# Predictions of a model fitted to DFT (not simulated directly)

crystal  symmetry  theory  estimated Eg(surface) [eV]
Fr2RbCuF6 (331) surface  #225  ML-r2SCAN  1.66